Estimated by a model fitted to DFT

ML-predicted r2SCAN+rVV10 predicts that a film of In(001) on cubic CdSe(100) (remark: this method failed a lab check: work of separation) has a work of separation of 0.67 J/m².

ML-predicted r2SCAN+rVV10 gives P63/mmc MnSb(10-10) on Pnma GeSe(100) (remark: this method failed a lab check: work of separation) a work of separation of 0.38 J/m².

ML-predicted r2SCAN+rVV10 gives a film of TaTe<sub>2</sub>(20-1) on DyNiSb(110) (remark: this method failed a lab check: work of separation) a work of separation of 1.02 J/m².

ML-predicted r2SCAN+rVV10 gives Ag(001)/LaInO<sub>3</sub>(001) (orthorhombic perovskite structure) (remark: this method failed a lab check: a work of adhesion's change between two substrates) a work of separation of 1 J/m².

ML-predicted r2SCAN+rVV10 predicts that Re(0001)/NiSi<sub>2</sub>(111) (fluorite structure) (remark: this method has passed no lab check, and failed one on pairs that react) has a work of separation of 3.98 J/m².

ML-predicted r2SCAN+rVV10 gives a film of Ta<sub>2</sub>GaC(0001) on NbIr<sub>3</sub>(111) a work of separation of 5.92 J/m².

ML-predicted r2SCAN+rVV10 predicts that a film of NiSi(001) on ScAs(100) has a work of separation of 1.58 J/m².

ML-predicted r2SCAN+rVV10 predicts that a film of SrMg(100) on CoAl(100) has a work of separation of 3.21 J/m².

ML-predicted r2SCAN+rVV10 gives I41/amd Sn(100) on Fd-3m Ti2C(100) a work of separation of 2.51 J/m².

ML-predicted r2SCAN+rVV10 gives a film of monoclinic BiVO<sub>4</sub>(010) on BaSe(100) a work of separation of 0.56 J/m².

ML-predicted r2SCAN+rVV10 predicts that a film of tetragonal MoO<sub>2</sub>(100) on BaZnO<sub>2</sub>(0001) (remark: this method failed a lab check: work of separation) has a work of separation of 1.04 J/m².

ML-predicted r2SCAN+rVV10 gives a film of δ-NbN(100) on GeSb<sub>2</sub>Te<sub>4</sub>(0001) (remark: this method failed a lab check: work of separation) a work of separation of 0.8 J/m².

ML-predicted r2SCAN+rVV10 predicts that a film of V<sub>3</sub>Sb(110) on Mo<sub>3</sub>Te<sub>4</sub>(11-20) has a work of separation of 2.97 J/m².

ML-predicted r2SCAN+rVV10 gives a film of HoMg(100) on TiB(101) a work of separation of 3.32 J/m².

ML-predicted r2SCAN+rVV10 gives I41/amd Sn(101) on I-42d CuInSe2(101) (remark: this method failed a lab check: work of separation) a work of separation of 0.73 J/m².

ML-predicted r2SCAN+rVV10 predicts that a film of TbMg(100) on FePt(001) has a work of separation of 4.14 J/m².